{"compound": "Cu4SrBaTe4", "space_group": "P2_1/m, No. 11", "method": "ML-HSE06", "estimated band gap [eV]": 1.25}
{"compound": "AsSbS3", "space_group": "Pnma, No. 62", "system": "pair of As_Sb and Sb_As antisite defects, charge: 0", "method": "ML-r²SCAN+rVV10", "energy to exchange two nearby atoms [eV]": 0.12}
{"compound": "Er on c-BN(001)", "method": "ML-r²SCAN", "interface energy [J/m²]": 0.73}
{"compound": "LaSc2SiPt9S4", "space_group": "F-43m, No. 216", "method": "ML-r²SCAN", "formation energy [eV/atom]": -1.00}
{"compound": "Al3ScN4", "space_group": "P6_3mc, No. 186", "system": "(10-10) facet", "method": "ML-r²SCAN", "ionization energy [eV]": 5.00}
{"compound": "MnCa2As2", "space_group": "Ibam, No. 72", "system": "neutral vacancy on the arsenic sublattice (VAs), arsenic chemical potential at its upper limit", "method": "ML-r²SCAN", "formation energy [eV]": 3.86}
{"compound": "interface of potassium tantalate with LaIn0.25Al0.75O3, strained to K0.5Ag0.5NbO3 (001)", "method": "an ML model of a dielectric-dependent hybrid+SOC", "remark": "this method failed a lab check", "electron barrier from the first layer into the second [eV]": 2.58}
{"compound": "interface between a-Si0.6Ti0.4O2 and silicon", "method": "ML-r²SCAN with hybrid band edges", "remark": "a learned potential made the glass; this method failed a lab check", "electron barrier [eV]": 1.09}
{"compound": "CuMgB4", "space_group": "Cmcm, No. 63", "method": "ML-r²SCAN", "estimated band gap [eV]": 0.00}
{"compound": "WNi3O6", "space_group": "R3, No. 146", "method": "ML-GW (G0W0@r²SCAN)", "estimated band gap [eV]": 2.84}
{"compound": "CaSrGeS4", "space_group": "P-62c, No. 190", "system": "absolute temperature 300 K", "method": "ML-r²SCAN+rVV10", "isotopically pure lattice thermal conductivity [W/(m K)]": 0.98}
{"compound": "PbBi2Te4 homobilayer", "method": "ML-r²SCAN+rVV10", "remark": "this method failed a lab check", "work of separation [J/m²]": 0.307}
{"compound": "KNbO3/SrHf0.75Ti0.25O3 on LaScO3(001)", "method": "an ML model of a dielectric-dependent hybrid+SOC", "remark": "this method failed a lab check", "hole barrier from the first layer into the second [eV]": 0.43}
{"compound": "TaSn2Ca4AsO13", "space_group": "R-3, No. 148", "method": "ML-HSE06", "estimated band gap [eV]": 4.79}
{"compound": "tungsten(100) [Im-3m] on tetragonal calcium molybdate (001)", "method": "ML-r²SCAN+rVV10", "remark": "this method failed a lab check", "work of separation [J/m²]": 2.40}
{"compound": "tantalum(110)/1L-ZrSe2 contact", "method": "ML-r²SCAN+rVV10", "unrelaxed work of separation [J/m²]": 2.31}
{"compound": "cubic ruthenium ditelluride (100) on trigonal CaMg2As2(10-11)", "method": "ML-r²SCAN+rVV10", "remark": "this method failed a lab check", "work of separation [J/m²]": 0.62}
{"compound": "BaCdSeS", "space_group": "R3m, No. 160", "system": "lithium substituting for cadmium (LiCd)", "method": "ML-DD-RSH-CAM", "remark": "further charges may be stable", "transition level above valence band (0/-1) [eV]": 0.65}
{"compound": "Ba2La2PoNb2O12", "space_group": "R-3", "system": "at 300 K", "method": "ML-r²SCAN+U", "isotopically pure lattice thermal conductivity [W/(m K)]": 1.76}
{"compound": "silver(110)/1L-WSSe (Se side down) contact", "method": "ML-r²SCAN+rVV10 with HSE06 band edges", "remark": "this method failed a lab check", "electron barrier [eV]": 0.64}
{"compound": "AgRhY", "space_group": "Cmcm, No. 63", "system": "(110) facet", "method": "ML-r²SCAN", "work function [eV]": 3.53}
{"compound": "MgAg2SiTe4", "space_group": "I-42m, No. 121", "system": "(103) facet", "method": "ML-r²SCAN+rVV10", "surface energy [J/m2]": 0.46}
{"compound": "TiCoSr4O8", "space_group": "Cmmm, No. 65", "method": "ML-r²SCAN+U", "mean electron effective mass [m_e]": 6.3}
{"compound": "Zn11Ce3", "space_group": "Immm, No. 71", "system": "(001) facet", "method": "ML-r²SCAN", "adsorption energy of N by r2SCAN [eV]": -1.99}
{"compound": "P4/nmm InBi(001) on P42/mnm FeF2(110), fit 3", "method": "ML-r²SCAN+rVV10 with HSE06 band edges", "remark": "this method failed a lab check", "electron barrier [eV]": 2.04}
{"compound": "SnCdP14", "space_group": "Pnma, No. 62", "system": "(100) facet", "method": "ML-r²SCAN+rVV10", "ionization energy [eV]": 5.42}
{"compound": "amorphous Fe58Cr21Ta12Ge9", "method": "ML-r²SCAN", "remark": "a learned potential made the glass; the modulus is about 15% above a fully relaxed glass's", "Young's modulus [GPa]": 133}
{"compound": "Al4GeO8", "space_group": "C2/m, No. 12", "system": "neutral vacancy on the aluminum sublattice (VAl), aluminum chemical potential at its upper limit", "method": "ML-r²SCAN", "formation energy [eV]": 13.04}
{"compound": "WCoMg2O6", "space_group": "R3, No. 146", "method": "ML-r²SCAN+U and HSE06", "static dielectric constant": 15.3}
{"compound": "Ge0.52Ga0.19Nb0.16S0.13 glass", "method": "ML-r²SCAN with HSE06's shift", "remark": "a learned potential made the glass; this method failed a lab check", "estimated Tauc gap [eV]": 1.12}
{"compound": "TiTlRbBr6", "space_group": "P312, No. 149", "method": "ML-r²SCAN+rVV10", "hole mass [m_e]": 2.64}
{"compound": "Ga2Sc2MgO7", "space_group": "P6_3mc, No. 186", "method": "ML-r²SCAN", "remark": "without LO-TO splitting", "highest zone-center phonon frequency [cm-1]": 748}